Estimated by a model fitted to DFT

At the surrogate HSE06 level, the Li_i-N_i complex in baddeleyite-type HfO2 (remark: shallow levels aren't counted) shows a +4/+3 charge-state transition energy above the VBM of 0.96 eV.